Within ML-r²SCAN, the (101) surface of Ac3CdCs4NaS8 (P21) is found to have a valence band maximum below the vacuum level of 4.1 eV. Within ML-r²SCAN, the (11-20) surface of AsCdF2Sc (P63mc) is found to have a valence band maximum below the vacuum level of 4.7 eV. Within ML-r²SCAN+U+rVV10, the (100) surface of CuO6V2 (P41212) is found to have a valence band maximum below the vacuum level of 8.2 eV. Within ML-r²SCAN+rVV10, the (0001) surface of BClSe (P-3m1) is found to have a valence band maximum below the vacuum level of 6.3 eV.